Estimated by a model fitted to DFT

ML-estimated r2SCAN gives vacancy-mediated S diffusion in CdTe (F-43m) (zinc-blende, on Te's site, paired with a vacancy of Te, charge 0) a migration energy of 1.59 eV.